Q: What does ML-r2SCAN+D4 give for GaSiHSe (Pnma)?
A: The G is 18.1 GPa.

Q: What does ML-HSE give for Ga₉Al₃O₁₇ (R3m)?
A: The high-frequency dielectric constant ε_∞ is 3.50.